Estimates, from a fitted model

Columns: ML-estimated band gap [electronvolts]; ML-estimated melting point [K]; ML-estimated electronic permittivity; ML-estimated linear thermal expansion coefficient [10⁻⁶/K]; ML-estimated bulk modulus [GPa]
Nb1 Se3 Tl1 0.55 1154 11.7 16.2 34.1
monoclinic Ba1 S10 Sc2 Si3 (P2₁/m) 2.71 1360 5.6 11.2 41.6
In0.3Ga0.7As0.52P0.48 1.69 1302 10.0 6.2 75
Al0.23Ga0.6As0.77P0.4 1.46 1204 10.3 7.7 69
ZnSm2S4 2.69 1657 6.0 9.7 66
Lu0.83Ho0.17PO4 8.41 1920 3.04 6.1 163
FeAs₀.₉₅Si₀.₀₅S 0.15 1402 20.9 10.0 126
Mg0.19Ca0.81Br2 6.32 968 3.03 25.9 19.8
B2 Cr1 Fe1 O6 2.39 1600 4.40 6.7 180
Ga₁.₆Ag₀.₄Te₂.₆ 1.08 1070 9.2 9.7 35.7
KYSiS4 (P21) 3.64 1321 4.54 18.0 27.9
Mg₀.₂Zn₇Hg₀.₈Se₈ 2.07 1492 6.3 7.5 61
cubic Ni₀.₈Mg₀.₂O (Fm3̄m) 3.94 2253 4.67 11.3 183
Rb0.97Cs0.03CuZrS3 1.45 1343 6.7 18.6 42.7
RbEuBr3 2.96 957 2.75 28.1 18.0
KEuSi₀.₉₉Ge₀.₀₁S₄ 1.74 1200 5.1 18.4 29.7